Values estimated by a neural network (not simulated directly):

## Sc7Al7FeNi9Rh16 (space group R-3m)
ML-r2SCAN results
interband ε_2 at 3 eV: 14